Compound	Symmetry	Theory	Refractive index for 589 nm light polarised normal to the c axis
tetragonal Ca8Hf2SiO14	P42/m	ML-r2SCAN shifted to the HSE06 gap	1.87